{"compound": "Ca3Pd8Ag", "space_group": "R3m", "method": "ML-DFT (r2SCAN)", "ρλ product along the best axis [×10⁻¹⁶ Ω m²]": 16}
{"compound": "amorphous Si0.48Mg0.26Nb0.26O1.87", "method": "ML-r2SCAN+rVV10", "remark": "a learned potential made the glass", "mean coordination of the cations": 4.6}